Estimated by a model fitted to DFT

| formula | space group | system | theory | result |
|---|---|---|---|---|
| monoclinic HfO2 | P21/c | La on Hf's site next to interstitial N | ML-predicted HSE06 | binding energy E$_{b}$ for (La$_{\mathrm{Hf}}$–N$_{\mathrm{i}}$)$^{•••}$ formed from La$_{\mathrm{Hf}}^{×}$ + N$_{\mathrm{i}}^{•••}$ (positive if bound) 0.79 eV |
| diamond cubic Si | Fd-3m | Zn on Si's site next to interstitial Fe | estimated HSE06 | binding energy E$_{b}$ for (Zn$_{\mathrm{Si}}$–Fe$_{\mathrm{i}}$)$^{×}$ formed from Zn$_{\mathrm{Si}}$′ + Fe$_{\mathrm{i}}^{•}$ (positive if bound) 1.3 eV |
| beta-trisilicon tetranitride | P6$_{3}$/m | Zn$_{\mathrm{Si}}$–Zr$_{\mathrm{Si}}$ pair | ML-estimated HSE06 | binding energy E$_{b}$ for (Zn$_{\mathrm{Si}}$–Zr$_{\mathrm{Si}}$)′′ formed from Zn$_{\mathrm{Si}}$′′ + Zr$_{\mathrm{Si}}^{×}$ (positive if bound) 0.17 eV |
| gallium monoarsenide | - | As$_{\mathrm{Ga}}$–W$_{\mathrm{Ga}}$ pair | surrogate HSE06 | binding energy E$_{b}$ for p-type limit, E$_{F}$ = E$_{v}$ (positive if bound) -0.98 eV |
| gallium mononitride | - | La$_{\mathrm{Ga}}$–O$_{\mathrm{i}}$ pair | ML-predicted HSE06 | binding energy E$_{b}$ for (La$_{\mathrm{Ga}}$–O$_{\mathrm{i}}$)$^{•}$ formed from La$_{\mathrm{Ga}}^{×}$ + O$_{\mathrm{i}}^{•}$ (positive if bound) 0.6 eV |